Surrogate-model predictions

Formula, Functional, Remark, Work of separation per unit area [J/m^2]
cubic TbAs(100)/cubic HoS(100), ML-predicted r²SCAN+rVV10, -, 0.95
P-6m2 NbN(10-10) on Fd-3m Ca2Ta2O7(100), ML-predicted r²SCAN+rVV10, this method failed a lab check: work of separation, 0.79